{"compound": "monoclinic SrSi(SbO4)2", "space_group": "C2/m, No. 12", "method": "ML-r2SCAN", "transverse sound speed [km/s]": 3.45}